{"compound": "Rh", "space_group": "Fm-3m", "system": "dilute P solute", "method": "ML-r²SCAN", "E_sol relative to the pure solute element [eV]": -0.63}
{"compound": "Ca2 Ge1 Rh3", "space_group": "R-3m", "system": "(01-12)-oriented surface", "method": "ML-r²SCAN", "workfunction [eV]": 3.45}
{"compound": "amorphous Zr72Ta15Si13 oxide", "method": "ML-r²SCAN+rVV10", "remark": "a learned potential made the glass", "Young's modulus of elasticity [GPa]": 122}
{"compound": "Fe2 Nb1 P1 Sc1 Si1", "space_group": "P4/nmm", "system": "(101)-oriented surface", "method": "ML-r²SCAN", "workfunction [eV]": 3.87}
{"compound": "interface between crystalline NiW and amorphous Al2O3", "method": "ML-r²SCAN", "remark": "a learned potential made the glass; this method failed a lab check", "Φ_m,eff [eV]": 4.38}
{"compound": "Fe1 Ga1 Nd3 Se7", "space_group": "P63", "system": "V_Se, Δμ at the growth limit of lowest defect ΔH_f", "method": "ML-r²SCAN+rVV10 with HSE06 band edges", "remark": "further charges may be stable", "ΔH_f (E_F = E_VBM + E_g/2) [eV]": 1.93}
{"compound": "Mn4 Pd1 Ti5", "space_group": "P4/mmm", "method": "ML-r²SCAN", "plasma frequency [eV]": 3.59}
{"compound": "amorphous Zr0.6Ca0.4O1.6 gate dielectric on ML MoTe2", "method": "ML-r²SCAN with hybrid band edges", "remark": "a learned potential made the glass; this method failed a lab check", "electron barrier height [eV]": 2.47}
{"compound": "CaZnPF", "space_group": "P4/nmm", "method": "ML-HSE", "clamped-ion dielectric permittivity ε(∞)": 6.29}
{"compound": "La3CoB2N6", "space_group": "C2", "method": "ML-HSE", "clamped-ion dielectric permittivity ε(∞)": 7.41}
{"compound": "PbBiZrNbO7", "space_group": "P41", "system": "(113) surface", "method": "ML-r²SCAN", "surface energy [J/m²]": 0.90}
{"compound": "Ga2 S3", "space_group": "P-3m1", "system": "(0001)-oriented surface", "method": "ML-r²SCAN+rVV10", "valence band maximum below the vacuum level [eV]": 6.65}
{"compound": "ScInW4N8", "space_group": "P-3m1", "method": "ML-r²SCAN", "estimated band-gap energy [eV]": 0.00}
{"compound": "Zn2Ge3O8", "space_group": "P-3", "method": "ML-r²SCAN", "electronic contribution to the dielectric constant from r2SCAN": 3.78}
{"compound": "Ca6GeP2Te3", "space_group": "C2/m", "method": "ML-r²SCAN", "bulk modulus [GPa]": 44.1}
{"compound": "Cd in Pt at 400 K", "method": "ML-r²SCAN", "ΔG_seg at grain boundaries [eV]": -0.23}
{"compound": "Mg3 N4 Ta2", "space_group": "Pmn21", "method": "ML-r²SCAN", "ΔE_f [eV per atom]": -1.18}
{"compound": "amorphous Ni61Hf23Mg16 oxide", "method": "ML-r²SCAN", "remark": "a learned potential made the glass", "static dielectric constant": 14.4}
{"compound": "non-crystalline Sc0.47Zr0.35Y0.18O1.68", "method": "ML-r²SCAN+rVV10", "remark": "a learned potential made the glass", "mass density [g/cm3]": 4.76}
{"compound": "Cl9 Cs3 Li1 Pu2", "space_group": "P-3m1", "method": "ML-r²SCAN+U+rVV10", "estimated band-gap energy [eV]": 0.00}
{"compound": "Ag2NiInF7 weberite", "method": "ML-HSE", "estimated band-gap energy [eV]": 3.15}
{"compound": "amorphous Si53B47 oxynitride with 33% N", "method": "ML-r²SCAN+rVV10", "remark": "a learned potential made the glass", "Young's modulus of elasticity [GPa]": 82}
{"compound": "O12 Sb2 Sr7", "space_group": "R32", "system": "Tm_Sr", "method": "ML-DD-RSH-CAM", "remark": "further charges may be stable; 4f levels left out", "ε(0/+1) − E_v [eV]": 5.63}
{"compound": "C1 Gd3 Tl1", "space_group": "Pm-3m", "method": "ML-r²SCAN", "estimated band-gap energy [eV]": 0.00}